NbLaCa₂O₆ (No. 7), Fe_Nb by ML-r2SCAN with HSE06 band edges (remark: further charges may be stable) => (0/1-) acceptor level above the valence band 1.8 eV